Q: What does ML-r²SCAN+rVV10 give for trigonal Nd2O2S (0001) on monoclinic Cu2SnS3 (010) (remark: this method failed a lab check)?
A: The work of separation is 0.84 J m⁻².

Task: estimate the ML-r²SCAN result for Tm2NiPt8S [I4/mmm].
Answer: shear modulus 67 GPa

Task: estimate the ML-HSE result for MnW7S15Br [Cm].
Answer: predicted band gap 0.48 eV

Q: What does ML-r²SCAN give for Ba in Ag at 550 K?
A: The free energy of grain boundary segregation is -1.38 eV.

Task: estimate the ML model of a dielectric-dependent hybrid + spin-orbit coupling result for a Pb0.5Ba0.5TiO3/KNbO3 heterostructure, strained to K0.5Ag0.5TaO3 (001) (remark: this method failed a lab check).
Answer: conduction band discontinuity ΔE_c (positive if higher in KNbO3) -0.41 eV

Q: What does ML-HSE06 + spin-orbit coupling give for a Mg0.5625Zn0.4375S/GaP heterostructure, strained to GaAs (001) (remark: this method failed a lab check)?
A: The conduction band discontinuity ΔE_c (positive if higher in GaP) is -0.34 eV.

Task: estimate the ML-r²SCAN+rVV10 with HSE06 band edges result for Cr (110) on top of α-silicon nitride-type Si3N4 (0001).
Answer: E_c − E_F at the interface 3.67 eV

Task: estimate the ML-r²SCAN result for the (152) surface of Ca8Ge7O23 [Imm2] (from the bulk band edges).
Answer: VBM depth below vacuum 6.01 eV

Q: What does ML-r²SCAN+rVV10 give for Co (0001) on top of Mo2N (001) (remark: this method failed a lab check)?
A: The work of separation is 3.66 J m⁻².

Q: What does ML-r²SCAN+rVV10 give for InGa3P4 [Pmn21]?
A: The formation enthalpy is -0.46 eV/atom.

Task: estimate the ML-r²SCAN result for Fe2GaC [P63/mmc].
Answer: intrinsic resistivity at 300 K 46.5 uOhm cm

Q: What does ML-revTPSS give for CrHfAu2 [I41/amd]?
A: The formation enthalpy is -0.15 eV/atom.

Task: estimate the ML-r²SCAN result for the ErGa3–CdS (10-10) interface.
Answer: interface energy E_int -0.77 J m⁻²

Q: What does ML-r²SCAN+U and HSE06 give for In2BVO6 [R3]?
A: The low-frequency dielectric constant is 12.7.

Task: estimate the ML-r²SCAN+rVV10 on a learned potential's paths result for Te vacancy (V(Te)) diffusion in Pb3SnTe4 [Pm-3m] (ion charge: -2, path: the easiest).
Answer: activation energy for migration 1.27 eV

Q: What does ML-r²SCAN+rVV10 give for a neutral Te vacancy in Ba8In4Bi4Te5S15 [Cmc21] (Te-rich)?
A: The E_form is 1.86 eV.

Task: estimate the ML-RPBE result for a (100) slab of Cr6SiNiMo2 [P-43m].
Answer: E_ad of O using RPBE -1.86 eV

Q: What does ML-r²SCAN+rVV10 give for In (101)/ML PtSe2?
A: The unrelaxed W_sep is 0.56 J m⁻².

Task: estimate the ML-r²SCAN+rVV10 result for Y10Al3Sb3 [P-62m].
Answer: shear modulus 45.8 GPa

Task: estimate the ML-r²SCAN result for Rb3ZnO4 [R3c].
Answer: K_0 29.8 GPa

Q: What does ML-r²SCAN+rVV10 give for V(Te)^0 in ordered Mg0.5Cd0.5Te0.25Se0.75 [C2] (at the Te-rich extreme)?
A: The E_form is 3.10 eV.

Q: What does ML-r²SCAN+rVV10 give for Li2BaSnSe4 [I-42m]?
A: The CBM effective mass is 0.47 m0.

Task: estimate the ML-r²SCAN result for La2Y4ScTa2Ni6 [P63/mmc].
Answer: formation enthalpy -0.22 eV/atom

Task: estimate the ML-r²SCAN+rVV10 with HSE06 band edges result for TiN (001) on top of NaCl (001).
Answer: E_c − E_F at the interface 1.65 eV